Values estimated by a neural network for possibly hypothetical materials:

According to ML-SCAN, Sc3N2H3 (R-3m) has an estimated band-gap energy of 0.00 eV.

According to ML-r²SCAN, MgMn9Al18Si4Ge4 (C2/m) has an estimated band-gap energy of 0.00 eV.

According to ML-r2SCAN+rVV10, AlTiN2 (P4/mmm) has an estimated band-gap energy of 0.00 eV.

At the ML-r²SCAN level, ZnV (I41/amd) shows an estimated band-gap energy of 0.00 eV.